Surrogate-model predictions (not calculations).

With ML-r2SCAN meta-GGA, we obtain for amorphous Sn72Ga20In8 oxide (remark: a learned potential made the glass) an ε(0) of 14.3. Calculations on amorphous silicon boron magnesium oxide (Si$_{0.6}$B$_{0.23}$Mg$_{0.17}$O$_{1.715}$) with ML-r2SCAN meta-GGA (remark: a learned potential made the glass) yield an ε(0) of 4.61. With ML-r2SCAN meta-GGA, we obtain for amorphous hafnium niobium silicon oxide (Hf$_{0.52}$Nb$_{0.26}$Si$_{0.22}$O$_{2.13}$) (remark: a learned potential made the glass) an ε(0) of 14.7. With ML-r2SCAN meta-GGA, we obtain for amorphous NbSrON (32.3 at.% Nb, 1.3 at.% Sr, 34.5 at.% O and 31.8 at.% N) (remark: a learned potential made the glass) an ε(0) of 31.6. With ML-r2SCAN meta-GGA, we obtain for amorphous SiAlBCaON (26 at.% Si, 5.4 at.% Al, 4.7 at.% B, 2.7 at.% Ca, 43.4 at.% O and 17.7 at.% N) (remark: a learned potential made the glass) an ε(0) of 6.13. With ML-r2SCAN meta-GGA, we obtain for amorphous zinc yttrium tin oxide (Zn$_{0.88}$Y$_{0.08}$Sn$_{0.04}$O$_{1.08}$) (remark: a learned potential made the glass) an ε(0) of 13.2. With ML-r2SCAN meta-GGA, we obtain for amorphous Si/Hf-doped ZrO$_2$ (7 cation % Si and 3 cation % Hf) (remark: a learned potential made the glass) an ε(0) of 22.4. Calculations on amorphous Se-Ga-Te (22 at.% Ga and 18 at.% Te, balance Se) with ML-r2SCAN meta-GGA (remark: a learned potential made the glass) yield an ε(0) of 16.4.